CaP2O6 (P212121) by ML-r2SCAN → volume 13 Å³ per atom
Pd₂ZnAl₃ (P4/mmm, No. 123) by ML-r2SCAN → worst-axis ρ0λ 19 ×10⁻¹⁶ Ω m²
NpMoCl₆ (P4₂/m, No. 84) by ML-r2SCAN+U+rVV10 shifted to the HSE06 gap → direct absorption edge (α = 1 μm⁻¹) 2.6 eV
TbSc₃S₆ (Cc, No. 9), at 300 K by ML-r2SCAN → thermal diffusivity of the lattice 1.3 mm²/s
YCu2 on 3C-SiC(001) by ML-r2SCAN with HSE06 band edges (remark: this method failed a lab check) → hole Schottky barrier 1.7 eV
Sr₅Ta₂O₁₀ (P2₁, No. 4) by ML-DD-r2SCANH with spin-orbit coupling → DD-r2SCANH minimum direct gap minus fundamental gap 0.02 eV
Na₂SnCl₆ (Fm3̄m, No. 225) by ML-r2SCAN+rVV10 → lattice vibrational free energy at 600 K -185 meV per atom
CdGaON (Pca2₁, No. 29), at 300 K by ML-r2SCAN → lattice thermal conductivity κL 15 W/m-K
hexagonal CdS (101̄0)/tetragonal Ca₄Sb₂O (001) stack by ML-r2SCAN+rVV10 → minimum distance across the interface d_min 2.7 angstrom
Sb₂MoAg (P4/mmm, No. 123) by ML-r2SCAN → N(EF) 0.48 per eV per atom
Pd₂ZrGa (P6₃/mmc, No. 194) by ML-r2SCAN → N(EF) including spin-orbit coupling 0.61 per eV per atom
hexagonal Ti (0001)/tetragonal TaAs (101) stack by ML-r2SCAN+rVV10 → work function difference (Ti minus TaAs) 0.0 eV